Calculated results with some random noise added

ferroelectric orthorhombic HfO2, Zr at a site normally held by Hf in the first coordination shell of the Ta-on-Hf substitution by approximate HSE06 (remark: some electrons of Ta_Hf(-3) may be the host's own) → complex binding energy for total charge -3 0.06 eV